According to ML-PBEsol with spin–orbit coupling, tetragonal NbMoN in P4/nmm has a resistivity at 300 K of 12.4 μΩ cm.